Estimated by a model fitted to DFT

rhombohedral lanthanum aluminum oxide, Mg-Cr pair (Mg_Al–Crᵢ) | estimated HSE06 | complex binding energy for (Mg_Al–Crᵢ)⁰ from Mg_Al¹⁻ + Crᵢ¹⁺ (energy released on pairing) 0.43 eV
wurtzite zinc monoxide, In-Li pair (In_Zn–Liᵢ) | ML-estimated HSE06 | complex binding energy for EF at the CBM (energy released on pairing) -0.49 eV
monoclinic zirconium oxide [P2₁/c, #14], La-Sn pair (La_Zr–Sn_Zr) | estimated HSE06 | complex binding energy for neutral defects (energy released on pairing) 0.43 eV
4H-carborundum, S-Mn pair (S_C–Mnᵢ) | surrogate HSE06 | complex binding energy for EF at midgap (energy released on pairing) -0.56 eV